These calculated values have been blurred a little, so none is exact.

Next is the largely disordered IrZr/a-ZrO2 interface, with 4.5 O/nm² at the interface (remark: a learned potential made the glass), where approximate r2SCAN puts the unrelaxed work of separation at 4.44 J/m2.
The partition energy E_part (in In0.5Ga0.5As − in InP) obtained with approximate r2SCAN for F_i at the In0.5Ga0.5As/InP(001) heterointerface (2D concentration of 1.43×10¹⁴ atoms per cm²) is -0.1 eV.
For boron occupying germanium or silicon sites at the interface of silicon grown on (001)-oriented Si0.75Ge0.25 (2D concentration of 1.66×10¹⁴ atoms per cm²) (remark: the alloy is an ordered stand-in), we find the approximate HSE06 relative energy (Si site in the 2nd atomic layer of Si0.75Ge0.25 vs. main interface site) to be 0.04 eV.
In approximate HSE06, the (+2/+1) CTL above the VBM associated with a nearest-neighbor Mg_Hf–H_i pair in HfZrO4 (hafnium zirconium oxide) (Pc, ordered alloy structure) (remark: the host may rearrange around Mg_Hf–H_i(+2); a lower state of Mg_Hf–H_i(+2) may be missing; the host may rearrange around Mg_Hf–H_i(+1)) is about 0.36 eV.
Approximate r2SCAN predicts the pair binding energy for (C_B-V_N)′′ formed from C_B′ + V_N′ (positive means attraction) for C on B's site next to a vacancy of N in h-BN (P63/mmc) (remark: C_B–v_N can rearrange into a lower defect) to be 3.91 eV.
Approximate r2SCAN predicts the (0/-1) CTL above the VBM for a nearest-neighbor N_O–Sr_Hf pair in HfZrO4 (hafnium zirconium oxide) (Pc, ordered alloy structure) to be 1.1 eV.
This section concerns a-Mg0.7B0.3O1.15/monolayer WS2 (remark: a learned potential made the glass; this method failed its lab check), whose hole barrier height in approximate r2SCAN with hybrid band edges is about 1.5 eV.
The value we adopt for the approximate r2SCAN (+3/+1) CTL above the VBM of a nearest-neighbor B_Ga–Ga_i pair in alpha-GaN (remark: B_Ga–Ga_i(+3) has rearranged away from the named sites) is 1.15 eV.
Approximate r2SCAN predicts the metastable (0/-1) CTL above the VBM for N on O's site next to N on O's site in hexagonal La2O3 (P-3m1) (remark: a level of N_O–N_O may be missing) to be 2.0 eV.
The approximate r2SCAN (VASP, relaxed) change in electron Schottky barrier height for sample 26 of the contact of amorphous Ti0.50Si0.50 on silicon with Si replaced by B at plane 4, site 1 (4 Si neighbours) is about 0.62 eV.
Entry for a nearest-neighbor As_Ga–V_Ga pair in zinc blende AsGa (F-43m) (remark: As_Ga–v_Ga can rearrange into a lower defect; v_Ga can rearrange into a lower defect): approximate HSE06 pair binding energy for neutral pair from neutral constituents (positive means attraction) = about 1.83 eV.
Applied to O-vacancy-assisted migration of O-site S in rutile GeO2 (charge state +2), approximate r2SCAN gives the upper bound for the barrier height of long-range 3-D migration as about 2.27 eV.
